A fitted model's guesses (not simulated directly):

Within ML-r²SCAN, CdHf<sub>2</sub>O<sub>4</sub> (No. 14) (300 K) is found to have a mode-heat-capacity-weighted average anharmonic linewidth as a percentage of frequency of 2.41.
As<sub>2</sub>BiSe<sub>4</sub> (No. 1) (300 K) was studied in ML-r2SCAN+rVV10, where its mode-heat-capacity-weighted average anharmonic linewidth as a percentage of frequency equals 4.00.